Surrogate-model predictions

LaBO3 (011) deposited on NdBO3 (011) by ML-estimated r2SCAN+rVV10 -> work of interfacial separation 2.16 J/m^2